Output of a DFT surrogate for real and hypothetical materials:

ML-DFT-HSE06 run on AcLaYRhF12 (Pm) finished: electronic permittivity = 2.4
ML-DFT-r2SCAN run on lithium in silver at 750 K finished: free energy of segregation to grain boundaries = -0.1 eV
ML-r²SCAN+rVV10 run on ML SnSe2 in contact with W(110) finished: unrelaxed work of separation = 6.3 J/m²
ML-r²SCAN+U run on NaNiCl3 (Cmcm) finished: bulk modulus = 32 GPa